{"formula": "intermetallic MgAuBi", "sg": "F4̄3m", "xc": "ML-PBEsol", "shear modulus μ [GPa]": 22}
{"formula": "intermetallic Ag₃NiCr₂", "sg": "P3̄m1", "xc": "ML-r²SCAN", "shear modulus μ [GPa]": 41}
{"formula": "TaSiN₃", "sg": "Pca2₁", "xc": "ML-r2SCAN+rVV10", "shear modulus μ [GPa]": 113}
{"formula": "CaYNbSi₂BIr", "sg": "C2/m", "xc": "ML-r²SCAN", "shear modulus μ [GPa]": 68}